Compound & Functional & Remark & n-type Schottky barrier [eV] \\
\hline
single-layer SnSe contacted by Mo(110) & ML-r2SCAN+rVV10 with HSE06 band edges & this method failed a lab check & 0.7 \\